Estimated by a model fitted to DFT

## monoclinic HfO2 (P21/c), W on Hf's site next to interstitial Be
estimated HSE06 results
remark: shallow levels aren't counted
charge-state transition level (2−/3−) referenced to the VBM: 5.52 eV